# Properties predicted by machine learning for real and hypothetical materials

At the ML-r²SCAN level, the amorphous SiO2/HfO2 interface modified by a layer of polonium oxide (remark: a learned potential made the glass; this method failed a lab check; the HfO2 is largely crystalline) shows a threshold-voltage change (ΔVTH) of -0.844 V.

According to ML-r²SCAN, a film of Mn3Ir on amorphous ZrO2 (remark: a learned potential made the glass; this method failed a lab check) has an EWF of 4.36 eV.

According to ML-r2SCAN+rVV10, In(101) on MgWO4(010) (wolframite structure) (remark: this method failed a lab check) has a reversible work per unit area to separate the interface into two free surfaces of 0.40 J/m2.

According to ML-r2SCAN+rVV10, amorphous Al0.48Hf0.23Si0.22Te0.07Ox (remark: a learned potential made the glass) has an elastic modulus (E) of 116 GPa.

According to ML-r2SCAN+rVV10, tetragonal PtS(101) covered by hexagonal PbI2(0001) (remark: this method failed a lab check) has a work per unit area to separate the interface into two free surfaces of 0.35 J/m2.

According to ML-HSE, Ge(SeO4)2 (space group C222) has a clamped-ion dielectric permittivity ε(∞) of 2.85.

At the ML-r2SCAN+rVV10 level, amorphous Ba39La36Hf20Al5 oxide (remark: a learned potential made the glass) shows an elastic modulus (E) of 62 GPa.

At the ML-r2SCAN+rVV10 level, amorphous Si-Ta-Zr-O-N (cation ratio Si:Ta:Zr = 70:18:12, N/(N+O) = 0.09) (remark: a learned potential made the glass) shows a formation energy per atom of -2.83 eV atom⁻¹.

According to ML-r²SCAN, Ca2Cu9Zn3 (space group C222) has a plasma frequency of 5.47 eV.

According to ML-r2SCAN+U, Mn2HfGe4O12 (space group P4/nbm) (temp. 300 K) has an isotopically pure κph of 4.3 W m-1 K-1.

According to ML-r²SCAN, LiSi2P3 (space group Cmc21) has a modulus of rigidity of 40.9 GPa.

At the ML-r2SCAN+rVV10 level, a (001)-oriented surface of LiGeBS4 (space group P2_1) (from the bulk band edges) shows an E_vac − E_VBM of 6.48 eV.